Surrogate-model predictions

Task: estimate the estimated HSE06 result for an interstitial Ni atom next to a single Cl atom replacing O in α-Al2O3 (R-3c).
Answer: charge-neutral pair binding energy 1.39 eV

Q: What does ML-estimated HSE06 give for Ti occupying one Hf site adjacent to Fe at a site normally held by Hf in monoclinic HfO2?
A: The energy released by the reaction Fe_Hf(+1) + Ti_Hf(0) → Fe_Hf–Ti_Hf(+1) is 0.06 eV.

Q: What does estimated HSE06 give for the first-neighbour pair formed by Ge at a site normally held by Si and Au substituting for C in 4H-SiC?
A: The reaction energy gain for Au_C(-1) + Ge_Si(0) → Au_C–Ge_Si(-1) is 0.23 eV.

Q: What does ML-HSE06 give for fluorine in place of one oxygen atom paired with sodium on the gallium site in monoclinic Ga2O3?
A: The binding energy when E_F lies at the conduction band's bottom is 1.59 eV.